# Properties predicted by machine learning for materials that may not exist (not calculations)

Calculations on a film of PrN(100) (Fm$\bar{3}$m) on Gd$_2$O$_3$(110) (Ia$\bar{3}$) with ML-r²SCAN+rVV10 with HSE06 band edges (remark: 4f levels left out) yield a valence offset (film less substrate) of 2.71 eV.

Calculations on a neutral O vacancy in PbPt4Rh3O8 (R-3m) (O-rich) with ML-r²SCAN yield a formation energy of 2.42 eV.

Calculations on SnF$_3$(100) (Fm$\bar{3}$m) covered by MgF$_2$(100) (P4$_2$/mnm) with ML-r²SCAN+rVV10 (remark: this method failed a lab check) yield a work of separation of 0.58 J/m².

Calculations on amorphous Si63Mg35Ta2 oxynitride with 28% N with ML-r²SCAN (remark: a learned potential made the glass) yield a formation energy of -2.34 eV/atom.

Calculations on the 1L-MoSSe (Se side down)/Ga(010) interface with ML-r²SCAN+rVV10 yield a unrelaxed work of separation of 0.38 J/m².

Calculations on the (10$\bar{1}$7) facet of In$_4$Si (indium silicide) (R$\bar{3}$m) with an ML model of the study of adsorption in HSE06 (starting from r²SCAN's structures) yield an adsorption energy of H2O by HSE06 of -0.11 eV.

Calculations on a SrZr$_x$Sn$_{1-x}$O$_3$ (x = 0.75)/BaTiO$_3$ heterostructure, coherently strained to (001)-oriented BiScO$_3$ with an ML model of a dielectric-dependent hybrid + SOC (remark: this method failed a lab check) yield a hole barrier from the first layer into the second of -0.94 eV.

With ML-r²SCAN+rVV10 with HSE06 band edges, we obtain for Pnnm CuSe2(101) on I-42d CuGaTe2(103) (remark: this method failed a lab check) an electron barrier of 1.00 eV.

Calculations on Ac3Au3As4 (I-43d) with ML-r²SCAN yield a formation energy of -1.05 eV/atom.

Calculations on Hf$_3$Cr$_{15}$CoNi$_3$Se$_{12}$ (P4/mmm) with ML-r²SCAN yield a plasma frequency of 1.49 eV.

Calculations on amorphous Si$_{19.5}$Al$_{10.8}$La$_{5.8}$O$_{63.9}$ with an ML model of a learned potential yield a density of 3.09 g/cm³.

Calculations on the (011) facet of Co$_3$B$_4$ (cobalt boride) (Immm) with ML-r²SCAN yield a work function of 5.04 eV.

With ML-r²SCAN with hybrid band edges, we obtain for amorphous P0.8Hf0.2O2.4 on 4H-SiC (remark: a learned potential made the glass; this method failed a lab check) an electron barrier of 4.10 eV.

Calculations on a Si$_{1-x}$Sn$_x$ (x = 0.09375)/Si$_{1-x}$Ge$_x$ (x = 0.84375) heterostructure, coherently strained to (001)-oriented Si$_{0.75}$Ge$_{0.25}$ with ML-HSE06 + SOC (remark: this method failed a lab check) yield a hole barrier from the first layer into the second of -0.50 eV.

With ML-RPBE, we obtain for the (0001) surface of Mg2CdZn3P4 (P-3m1) an adsorption energy of H by RPBE of 0.59 eV.

Calculations on an isolated O solute atom in Cu with ML-r²SCAN yield a heat of solution from its element of 0.19 eV.

Calculations on amorphous Hf0.8Zr0.2O1.22N0.52 on 4H-SiC with ML-r²SCAN with hybrid band edges (remark: a learned potential made the glass; this method failed a lab check) yield an electron barrier of 0.04 eV.

Calculations on Cd and Ca on each other's sites in Ca4Cd3CuGe8As16 (Pmn21) (charge: 0) with ML-r²SCAN+rVV10 yield an energy to exchange two nearby atoms of 0.50 eV.

Calculations on Pd2Si on AlGaAs2(001) with ML-r²SCAN yield an interface energy of 1.00 J/m².

Calculations on LaCuPd$_5$ThS$_8$ (Pmmm) with ML-r²SCAN yield a shear modulus of 36.9 GPa.

Calculations on an In$_{0.125}$Ga$_{0.875}$As$_{0.75}$P$_{0.25}$/In$_{0.125}$Al$_{0.1875}$Ga$_{0.6875}$As$_{0.5625}$Sb$_{0.4375}$ heterostructure, coherently strained to (110)-oriented InP with ML-HSE06 + SOC (remark: this method failed a lab check) yield an electron barrier from the first layer into the second of 0.49 eV.

Calculations on MnSe (manganese selenide) (F$\bar{4}$3m) with ML-r²SCAN+rVV10 yield a mean lattice thermal conductivity with one isotope of each element at 300 K by the Boltzmann equation in r2SCAN of 13.2 W/(m K).

With ML-r²SCAN+rVV10, we obtain for Ir(111) deposited on C-terminated tungsten carbide-type MoC(0001) (remark: this method failed a lab check) a work of separation of 5.78 J/m².

With ML-PBEsol+U, we obtain for Ag$_3$Pd$_3$RhO$_8$ (silver palladium rhodium oxide) (P$\bar{1}$) a static dielectric constant of 15.1.

With ML-HSE06 + SOC, we obtain for a ZnO/In$_x$Ga$_{1-x}$N (x = 0.1875) heterostructure, coherently strained to (0001)-oriented GaN (remark: this method failed a lab check) an electron barrier from the first layer into the second of -0.18 eV.

With ML-r²SCAN, we obtain for the (10$\bar{1}$1) facet of SrSm$_2$LaAu$_4$ intermetallic (R$\bar{3}$m) a work function of 2.88 eV.

With ML-r²SCAN+rVV10, we obtain for a-Al–Sr–Lu–Hf–O–N (19.2 at.% Al, 10.8 at.% Sr, 8.9 at.% Lu, 8 at.% Hf, 21.2 at.% O and 31.8 at.% N) (remark: a learned potential made the glass) a density of 5.99 g/cm³.

With ML-r²SCAN, we obtain for the (20$\bar{2}$3) facet of LiCaP (lithium calcium phosphide) (P6$_3$mc) a surface energy of 0.93 J/m2.

With ML-r²SCAN+rVV10, we obtain for C10H6B2O2 (P-1) a bulk modulus of 14.7 GPa.

Calculations on the (111) facet of ScZrPd$_4$ intermetallic (F$\bar{4}$3m) with ML-RPBE yield an adsorption energy of N by RPBE of -0.92 eV.

With ML-r²SCAN, we obtain for a ScNi/InGaAs$_2$(001) stack an interface energy of -0.61 J/m².

With ML-r²SCAN, we obtain for a Hf$_4$CuSi$_4$/ZnTe(110) stack an interface energy of 0.94 J/m².